Surrogate-model predictions

baddeleyite (zirconia), complex of a Ni interstitial and Ge on the Zr site; surrogate hybrid DFT (HSE06) (remark: shallow levels aren't counted); transition level ε(2+/+) measured from the VBM: 2.18 eV
monoclinic hafnium oxide, complex of Si on the O site and Si on the Hf site; ML-estimated hybrid DFT (HSE06) (remark: shallow levels aren't counted); transition level ε(4+/2+) measured from the VBM: 2.65 eV
monoclinic gallium oxide, complex of Y on the Ga site and Li on the Ga site; surrogate hybrid DFT (HSE06) (remark: shallow levels aren't counted); transition level ε(-/2-) measured from the VBM: 1.74 eV
ordered Hf0.5Zr0.5O2 (Pc), complex of W on the Hf site and Ta on the Hf site, an ordered alloy; surrogate hybrid DFT (HSE06) (remark: shallow levels aren't counted); transition level ε(3+/2+) measured from the VBM: 3.03 eV